According to ML-r2SCAN+rVV10, a (11-20) slab of Cd3GaSbS3 [P3m1] has an E_vac − E_VBM of 5.37 eV.
According to ML-r2SCAN+U+rVV10, CoPtBr6 [C2/c] has a hole effective mass mp* of 3.6 m0.
At the ML-r2SCAN level, La4InN [Cmcm] shows a bulk elastic modulus of 48.8 GPa.
At the ML-r2SCAN level, Sr18Fe2NiP12 [Cm] shows a shear modulus of 21.6 GPa.